{"compound": "triclinic TeSe", "space_group": "#1", "system": "N_Se", "method": "ML-r2SCAN+rVV10 with HSE06 band edges", "remark": "further charges may be stable", "(0/-) charge transition level above the VBM [eV]": 0.25}
{"compound": "cubic IrSbSe", "space_group": "#198", "system": "N_Se", "method": "ML-r2SCAN with HSE06 band edges", "remark": "further charges may be stable", "(0/-) charge transition level above the VBM [eV]": 0.74}
{"compound": "Pnma CaTiO3(001) on C2/m Ga2O3(100)", "method": "ML-r2SCAN+rVV10 with HSE06 band edges", "valence band lineup (film measured from the substrate) [eV]": -0.26}
{"compound": "amorphous SiO₂/HfO₂ with a mixed-oxide dipole layer (75% P, 25% Th)", "method": "ML-r2SCAN", "remark": "a learned potential made the glass; this method failed a lab check; the HfO2 is largely crystalline", "threshold voltage shift [V]": -0.512}